ML estimates for known or invented materials (not first-principles results)

Crystal & Space group & Functional & Electronic DOS g(E$_{F}$) [per eV per atom] \\
\hline
orthorhombic Hf$_{2}$Si$_{3}$Te$_{3}$ & Pmma & ML-r2SCAN & 0.19 \\
rhombohedral Ba$_{2}$FePdZn$_{6}$ & R-3m & ML-r2SCAN & 0.43 \\
tetragonal Co$_{17}$IrMn & I-42m & ML-r2SCAN & 0.8 \\
Sr3NdGe4O12 & Im-3m & ML-r²SCAN+rVV10 & 0.07 \\
Hf3Mo3Ga2 & Pmm2 & ML-r2SCAN & 0.9 \\
triclinic Co$_{4}$IrNi$_{7}$ & P-1 & ML-r2SCAN & 0.9 \\
Zr6IrVO & Pmn21 & ML-PBEsol & 0.9 \\
monoclinic CuNi$_{2}$Si$_{4}$ & Cc & ML-r2SCAN & 0.22 \\